Machine-learning estimates, not calculations

Compound  Functional  W_sep [J/m2]
InSb(110) with a BaAgSb(10-12) overlayer  surrogate r2SCAN+rVV10  0.93
Fm-3m PtSn2(111) on Pm-3m BaNbO3(100)  surrogate r2SCAN+rVV10  1.21